| Compound | Symmetry | System | Theory | Result |
|---|---|---|---|---|
| BiInSn$_{2}$(103) surface | #123 | - | ML-r2SCAN | hydrogen adsorption energy calculated with the r²SCAN functional 0.4 eV |
| Cd$_{6}$Ni$_{3}$RhTl$_{2}$(211) surface | #227 | - | ML-RPBE | RPBE adsorption energy of H -0.3 eV |
| Sr4MoSb4 | I4/m | (101) surface | an ML model of the study of adsorption in HSE06+D4 (starting from r2SCAN's structures) | ΔE$_{ads}$ of S (HSE06-D4) -1.9 eV |
| CoAu7Pb4Sb12 | R-3 | (01-12) surface | ML-RPBE | RPBE adsorption energy of O 1.0 eV |
| CaMg4Si3 | P4/mmm | (100) surface | ML-RPBE | RPBE adsorption energy of O -1.7 eV |
| Ge$_{2}$ScZr(001) surface | #63 | - | ML-RPBE | RPBE adsorption energy of N -0.6 eV |
| Zr2AlB2 | P4/mbm | (201) surface | ML-RPBE | RPBE adsorption energy of N -1.8 eV |
| As$_{3}$CaKNaTa(012) surface | #62 | - | ML-RPBE | RPBE adsorption energy of H 0.3 eV |
| CaPt(10$\bar{1}$0) surface | #194 | - | ML-RPBE | DFT-RPBE OH adsorption energy -1.3 eV |
| Al17Si2P17 | R3m | (11-20) surface | ML-r2SCAN | chlorine adsorption energy calculated with the r²SCAN functional -1.5 eV |
| Si$_{2}$Tc$_{3}$Y(010) surface | #66 | - | ML-r2SCAN | hydrogen adsorption energy calculated with the r²SCAN functional -0.7 eV |
| As$_{2}$Pd$_{8}$Sn(012) surface | #2 | - | ML-r2SCAN | hydrogen adsorption energy calculated with the r²SCAN functional -0.4 eV |